These calculated values have been blurred a little, so none is exact

* alpha-Al2O3 (R-3c), C replacing an O atom next to Hf at an Al site: approximate HSE06 (remark: C_O–Hf_Al(+7) may not be converged; the host may rearrange around C_O–Hf_Al(+7); C_O(+6) may not be converged) binding energy (Fermi level at the valence band's top) -1.71 eV
* β-Ga2O3, calcium at a gallium site beside aluminum on the gallium site: approximate HSE06 binding energy associated with Al_Ga(0) + Ca_Ga(0) → Al_Ga–Ca_Ga(0) 0.47 eV
* beta-Si3N4, Al atom occupying a Si site next to an Al atom occupying a Si site: approximate HSE06 Fermi-level-dependent binding energy at the conduction band's bottom -0.64 eV
* wurtzite ZnO, substitutional In on the Zn sublattice paired with S in place of one O atom: approximate HSE06 neutral-state association energy -0.08 eV